Estimated by a model fitted to DFT

- beta-Si3N4 (space group P63/m), Zn at a site normally held by Si paired with one P atom in place of a host Si atom at nearest-neighbour distance: ML-HSE06 (remark: shallow levels aren't counted) ε(0/-1) − E_V 0.95 eV
- HfZrO4 (space group Pc), O_Zr-V_Zr complex, an ordered alloy: ML-HSE06 (remark: shallow levels aren't counted) E(-5/-6) − E_VBM 3.79 eV
- bixbyite In2O3 (space group Ia-3), nearest-neighbor pair of Cd at an In site and As substituting for O: surrogate HSE06 (remark: shallow levels aren't counted) transition level for 0/-1 relative to the VBM 2.45 eV
- m-ZrO2, As_Zr-S_O complex: ML-HSE06 (remark: shallow levels aren't counted) E(-1/-3) − E_VBM 4.55 eV
- α-quartz SiO2, complex of C at a site normally held by Si and an interstitial Be atom at nearest-neighbour separation: estimated HSE06 (remark: shallow levels aren't counted) +2/0 level, VBM-referenced 4.3 eV
- o-HfO2 (space group Pca21), W replacing a Hf atom paired with Zr at a Hf site: ML-predicted HSE06 (remark: shallow levels aren't counted) ε(+2/+1) − E_V 2.99 eV